A machine-learned model estimated all of the following values to approximate the stated functional; they are not calculations or measurements. Some random noise has been added.

Note that the surrogate HSE06 vacancy-dopant cluster binding energy (amount by which the neutral cluster lies below all its isolated neutral parts) for a complex of one vacancy and one Mg and three In on adjoining lattice sites in germanium is 4.3 eV.
The surrogate HSE06 value of the binding energy (cost of moving the two defects far apart, all species neutral) for SiGe, ordered as zinc blende (the real alloy is random) containing Sb at a site normally held by Ge and Sb substituting for Si as nearest neighbours is 0.1 eV.
For Fe at a site normally held by Ge as a nearest neighbour of the Fe_Ge substitutional defect in germanium (remark: all defects neutral), the surrogate HSE06 defect-pair binding energy is 1.42 eV.
In the case of interstitial H at the plane of contact between ZrSi and Si(110) (remark: an idealized interface), the solute segregation energy (energy with the dopant at its preferred interface site less that with it in the semiconductor) from surrogate r2SCAN is -1.81 eV.
